Properties predicted by machine learning for materials that may not exist:

a-Se0.91Ge0.09 by an ML model of a learned potential -> density (d) 4.02 g/cm³
a-Si0.78La0.13Sc0.09Ox by an ML model of a learned potential -> density (d) 2.85 g/cm³
a-Se0.44Ge0.24Te0.23Si0.09 by an ML model of a learned potential -> density (d) 4.27 g/cm³
a-Se0.5Te0.24Ge0.15Si0.11 by an ML model of a learned potential -> density (d) 4.11 g/cm³